| crystal | space group | functional | remark | ω_max(Γ) [cm^-1] |
|---|---|---|---|---|
| Ba6Er2Ga4O15 | P2/c | ML-r²SCAN | without LO-TO splitting | 776 |
| Ca4Hf2Sc6RhO8 | Cmmm | ML-r²SCAN | without LO-TO splitting | 562 |